Neural-network predictions for materials that may not exist

rhombohedral ordered NaTa0.125Nb0.875O3 (R3), Nb_Ta–Ta_Nb double antisite, charge: 0 by ML-r²SCAN -> ΔE for site exchange of a nearby atom pair -0.06 eV
FeZr4S8 (C2/m), Fe and Zr on each other's sites, charge: 0 by ML-r²SCAN -> ΔE for site exchange of a nearby atom pair 1.28 eV